Machine-learning estimates, not calculations

ML-r²SCAN gives migration of the vanadium interstitial in rhombohedral yttrium oxyfluoride (R-3m) (charge state 0) a migration barrier of 1.92 eV.
estimated r²SCAN gives V_C-mediated Y_C diffusion in 3C-silicon carbide (F-43m) (charge state +3) a migration barrier of 5.85 eV.
surrogate HSE06 gives a Ba–vacancy defect pair (BaLa–VO) in hexagonal lanthanum oxide (remark: shallow levels aren't counted) an acceptor level (0/1-) above E_v of 4.38 eV.
ML-HSE06 predicts that Bi on C's site next to Ru on C's site in C (Fd-3m) has an E_b (positive = bound) for Bi_C[1+] + Ru_C[1+] ⇌ (Bi_C-Ru_C)[2+] of 0.12 eV.
estimated HSE06 gives a pair made of the F interstitial and the vanadium interstitial in CuAu-I ordered In0.5Ga0.5As (P-4m2) (alloy with ordered site occupancy) an E_b (positive = bound) for F_i[1-] + vanadium_i[1+] ⇌ (F_i-vanadium_i)[0] of 0.71 eV.
surrogate HSE06 gives a vacancy–Na defect pair (V_Si–Na_i) in low quartz (silica) an E_b (positive = bound) for V_Si[3-] + Na_i[1+] ⇌ (V_Si-Na_i)[2-] of 4.91 eV.
surrogate HSE06 predicts that an Al–Ni defect pair (Al_Hf–Ni_i) in orthorhombic hafnium oxide (Pca21) has an E_b (positive = bound) for Al_Hf[1-] + Ni_i[2+] ⇌ (Al_Hf-Ni_i)[1+] of 1.3 eV.
surrogate HSE06 gives a Lu–Co defect pair (Lu_Zr–Co_i) in tetragonal zirconium silicate (I41/amd) (remark: shallow levels aren't counted) a double acceptor level (1-/2-) below E_c of 0.42 eV.
ML-HSE06 predicts that a pair made of the K interstitial and the vanadium interstitial in w-aluminum nitride (remark: shallow levels aren't counted) has a donor level (1+/0) above E_v of 4.61 eV.
estimated HSE06 predicts that F on O's site next to interstitial N in beta-Ga2O3 (C2/m) (remark: shallow levels aren't counted) has a double donor level (2+/1+) above E_v of 1.87 eV.
ML-predicted HSE06 gives Si on B's site next to interstitial Cr in h-BN (P63/mmc) an E_b (positive = bound) for neutral defects of 2.16 eV.
estimated r²SCAN gives migration of the Ru interstitial in zinc-blende boron arsenide (F-43m) (charge state +1) a migration barrier of 1.93 eV.